NaLiSrF₄ (I4̄) by ML-r2SCAN meta-GGA -> high-frequency relative permittivity 1.99
Er/3C-SiC (100) Schottky contact by ML-r²SCAN with HSE06 band edges (remark: this method failed a lab check; 4f levels left out) -> electron injection barrier 0.41 eV
non-crystalline InSbTeSe (atomic ratio In:Sb:Te:Se = 18:5:59:18) by ML-r²SCAN+rVV10 (remark: a learned potential made the glass) -> energy of formation ΔE_f -0.16 eV/atom
GaAs (F-43m), interstitial As by ML-HSE06 hybrid DFT (remark: further charges may be stable) -> trap level E_t − E_v (+1/0) 0.58 eV
HfVAu₄ (P4/mmm) by ML-r2SCAN meta-GGA -> G 46.9 GPa
In₀.₈₇₅Ga₀.₁₂₅As₀.₄₃₇₅Sb₀.₅₆₂₅/In₀.₈₇₅Ga₀.₁₂₅As₀.₈₁₂₅Sb₀.₁₈₇₅ heterojunction grown on AlSb(001) by ML-HSE06 + spin-orbit coupling (remark: this method failed a lab check) -> valence-band offset (first layer minus the second layer) 0.28 eV
Ti₅Al₂C₃ (0001) grown on TiO₂ (100) (P4₂/mnm), coincidence cell 2 by ML-r²SCAN+rVV10 (remark: this method failed a lab check) -> work of separation 3.29 J m⁻²
non-crystalline TeSe (atomic ratio Te:Se = 44:56) by ML-r²SCAN+rVV10 (remark: a learned potential made the glass) -> energy of formation ΔE_f 0.10 eV/atom
RbBaBiF₆ (Cc) by ML-r²SCAN+U -> m_e* 2.60 m₀
double perovskite Sr₂GdRuO₆ by ML-r²SCANh -> high-frequency relative permittivity 4.96
Ca4Bi2O (I4/mmm), Cr on Ca's site, in the growth that favours it most by ML-r²SCAN+rVV10 with HSE06 band edges (remark: further charges may be stable) -> formation energy for E_F in the middle of the band gap 0.89 eV
non-crystalline Te–Al–Ti–O (25.2 at.% Te, 7.3 at.% Al, 2.1 at.% Ti and 65.5 at.% O) by ML-r2SCAN meta-GGA (remark: a learned potential made the glass) -> dielectric constant κ (static) 17.1
Fr3Ca2Cl7 (I4/mmm) by ML-r2SCAN meta-GGA -> average lattice thermal conductivity κ_L at room temperature without isotope scattering (Boltzmann transport equation, r2SCAN) 0.62 W m⁻¹ K⁻¹
amorphous W75Sr21B4 oxynitride with 47% N by ML-r²SCAN with HSE06's shift (remark: a learned potential made the glass; this method failed a lab check) -> predicted E_g (Tauc) 3.14 eV
LaMn₂C₂ (Fddd), (011) slab by an ML model of the study of adsorption in HSE06+D4 (starting from r²SCAN's structures) -> NH₃ adsorption energy (HSE06+D4) -1.07 eV
Y₂Rh₆BC (Fm3̄m) by ML-r2SCAN meta-GGA -> K_0 205 GPa
PdFe (R3̄m), (0001) slab by ML-r²SCAN+rVV10 -> work function 4.70 eV
RhSn (Pnma), (100) slab by ML-r2SCAN meta-GGA -> surface formation energy 1.46 J m⁻²
Ca₂PbO₄ (P4/n), paired Ca-on-Pb and Pb-on-Ca antisites, charge: 0 by ML-r2SCAN meta-GGA -> antisite pair formation energy (nearby sites) 1.71 eV
LaAgTe₂ (P4̄2₁m) by ML-DD-RSH-CAM with spin-orbit coupling -> predicted electronic band gap 1.62 eV
Cd₄TeS₃ (Pmm2), (010) slab by an ML model of the study of adsorption in HSE06 (starting from r²SCAN's structures) -> E_ads of CO (HSE06) -0.20 eV
Si₄Ge₈MoIr₅ (I4/mcm) by ML-r2SCAN meta-GGA -> predicted electronic band gap 0.00 eV
amorphous Sn84Zr9Zn7 oxide by ML-r²SCAN+rVV10 (remark: a learned potential made the glass) -> volumetric mass density 6.42 g/cm³
Er₂Tl₃In₃ (Pmmm), (011) slab by ML-r2SCAN meta-GGA -> energy of hydrogen adsorption with the regularized-restored SCAN (r²SCAN) functional -0.14 eV